ML-hybrid DFT (HSE06) predicts that AlAu3 (Pnma) has a predicted bandgap of 0.00 eV.
ML-r2SCAN+rVV10 gives Zn3Ge2SiAs6 (Pna21, No. 33) a rigidity modulus of 44.8 GPa.
ML-DFT (r2SCAN) predicts that the (11-2) surface of Al2Cr3O12 (aluminum chromium oxide) (P21/c, No. 14) has an E_surf of 0.48 J/m2.
ML-r2SCAN+rVV10 predicts that C8H11N4NaO8 (P-1) has a hole effective mass of 12.2 m_e.
ML-r2SCAN with HSE06's shift gives amorphous Sb33Te44Se23 (remark: a learned potential made the glass; this method failed a lab check) a predicted optical band gap (Tauc) of 0.76 eV.
ML-r2SCAN+rVV10 gives amorphous Sb43Si19Te38 (remark: a learned potential made the glass) an energy of formation from the elements of 0.08 eV per atom.
ML-r2SCAN with HSE06 band edges gives nitrogen on the oxygen site in BaHgCr2O8 (barium mercury chromium oxide) (R-3, No. 148) (remark: further charges may be stable) a charge-state transition level (+1/0) referenced to the VBM of 1.46 eV.
ML-DFT (LDA) predicts that the (121) surface of K9Sc16V9O (potassium scandium vanadium oxide) (I4/m, No. 87) has an E_surf of 0.43 J/m2.
ML-r2SCAN+rVV10 gives Y in dilute solid solution in As (R-3m, No. 166) a solution energy referenced to the solute's elemental chemical potential of -1.21 eV.
ML-r2SCAN+rVV10 with HSE06 band edges predicts that 1L BiOI on an As (0001) electrode (remark: this method failed a lab check) has an n-type SBH of -0.18 eV.
ML-HSE06 + SOC gives a GaSb/Al0.4375Ga0.5625As0.25Sb0.75 heterostructure, coherently strained to (001)-oriented CdTe (remark: this method failed a lab check) a VBO (GaSb − Al0.4375Ga0.5625As0.25Sb0.75) of 0.19 eV.
ML-r2SCAN+rVV10 gives 1L SnSe2 on a Nb (100) electrode an unrelaxed work of separation W_sep of 7.04 J/m2.
ML-HSE06 + SOC gives an Al0.875Ga0.125As0.6875P0.3125/Ge heterostructure, coherently strained to (001)-oriented In0.375Ga0.625P (remark: this method failed a lab check) a CBO (Ge − Al0.875Ga0.125As0.6875P0.3125) of 0.13 eV.
ML-r2SCAN+rVV10 with HSE06 band edges gives 1:2 ordered perovskite Ba3MgNb2O9 (11-20) on a cubic BaSnO3 (110) substrate, lattice match 2 a VBO (Ba3MgNb2O9 − BaSnO3) of 0.15 eV.
ML-r2SCAN+rVV10 with HSE06 band edges gives Pnma SrTa2O6(100) on P21/m PbTi3O7(101) a VBO (SrTa2O6 − PbTi3O7) of -1.42 eV.
ML-r2SCAN+rVV10 gives Sc5AsS4 (P2/m, No. 10) a heat of formation of -2.05 eV per atom.
ML-r2SCAN+rVV10 predicts that amorphous Na30Te70 (remark: a learned potential made the glass) has a density (d) of 5.13 g/cc.
ML-r2SCAN with HSE06's shift predicts that amorphous 59HfO2-26ZrO2-9TiO2-6SrO (mol%) (remark: a learned potential made the glass; this method failed a lab check) has a predicted optical band gap (Tauc) of 4.55 eV.
ML-r2SCAN with HSE06 band edges predicts that O on P's site in Ga8As7P (F-43m) (in the growth that favours it most) (remark: further charges may be stable) has a defect formation energy at mid-gap of 2.53 eV.
ML-hybrid DFT (HSE06) predicts that Zn2MoO5 (zinc molybdenum oxide) (P4bm, No. 100) has an optical permittivity ε_opt of 3.30.
ML-r2SCAN+rVV10 predicts that Ru in dilute solid solution in C (P63/mmc, No. 194) has a solution energy referenced to the solute's elemental chemical potential of 5.32 eV.
ML-r2SCAN with HSE06 band edges predicts that selenium on the indium site in Cu2InBSe4 (I-4, No. 82) (at the allowed chemical potentials that minimize its formation energy) (remark: further charges may be stable) has a defect formation energy at mid-gap of 1.39 eV.
ML-hybrid DFT (HSE06) gives ordered Na0.5K0.5BeF3 (C2/c, No. 15) a predicted bandgap of 9.72 eV.
ML-r2SCAN+rVV10 gives Na4CuP2S8 (P-1, No. 2) an average electron effective mass of 13.1 m_e.